Estimates for ideal, clean interfaces

{"formula": "Cu (100)/LiOH (001) interface", "xc": "surrogate r²SCAN+rVV10", "remark": "this method failed a lab check: work of separation", "work of separation [J/m^2]": 0.4}
{"formula": "Ir(111) on GeO2(110) (rutile structure)", "xc": "surrogate r²SCAN+rVV10", "remark": "this method failed a lab check: a work of adhesion's change between two substrates", "work of separation [J/m^2]": 1.3}
{"formula": "Mo5Ge3 (100)/YbHg (100) interface", "xc": "surrogate r²SCAN+rVV10", "work of separation [J/m^2]": 2.5}
{"formula": "Zr2InN (0001)/Ba2BiSbO6 (11-20) interface", "xc": "surrogate r²SCAN+rVV10", "remark": "this method failed a lab check: work of separation", "work of separation [J/m^2]": 3.8}
{"formula": "Pt (110)/ScF3 (100) interface", "xc": "surrogate r²SCAN+rVV10", "remark": "this method failed a lab check: work of separation", "work of separation [J/m^2]": 0.5}
{"formula": "Fm-3m Au(111) on I4/mmm TiAl3(001)", "xc": "surrogate r²SCAN+rVV10", "work of separation [J/m^2]": 3.4}
{"formula": "SrPd5 (11-21)/Nb3B4 (001) interface", "xc": "surrogate r²SCAN+rVV10", "work of separation [J/m^2]": 3.9}
{"formula": "CrB (010)/BiOCl (001) interface", "xc": "surrogate r²SCAN+rVV10", "remark": "this method failed a lab check: work of separation", "work of separation [J/m^2]": 0.9}